Surrogate-model predictions for known or invented materials (not calculations):

| formula | space group | theory | bulk modulus [GPa] |
|---|---|---|---|
| In4Sn6Sb2Ir3Rh | I-4, No. 82 | ML-r²SCAN+rVV10 | 103 |